Predictions of a model fitted to DFT (not simulated directly):

orthorhombic Zr₂MgAs (Pmmn) by ML-r2SCAN => shear modulus 50 GPa
tetragonal MnNi₆Sb (P4/mmm) by ML-r2SCAN => shear modulus 86 GPa
hexagonal PdZr₂Mg₆ (P6/mmm) by ML-r2SCAN => shear modulus 36.8 GPa
orthorhombic Yb₃InAl₃ (Cmce) by ML-r2SCAN+rVV10 => shear modulus 36.0 GPa
rhombohedral Sc₂SnSe (R-3m) by ML-r2SCAN => shear modulus 34.4 GPa
orthorhombic IrTa₂O₇ (Pnma) by ML-PBEsol => shear modulus 90 GPa
rhombohedral RhNb₃(PO₄)₆ (R3) by ML-r2SCAN => shear modulus 43.4 GPa
monoclinic SrHoMnRuO₆ (P2₁) by ML-r2SCAN+U => shear modulus 71 GPa
KGa2Ag23Se8F14 (Pmn21) by ML-r2SCAN => shear modulus 9.6 GPa
Li3Ga2AlTe6 (I-4) by ML-r2SCAN => shear modulus 14.5 GPa
monoclinic K₂TiCl₄F (C2/m) by ML-r2SCAN+U => shear modulus 10.6 GPa
monoclinic TlRh₅Se₈ (P2₁) by ML-r2SCAN => shear modulus 31.8 GPa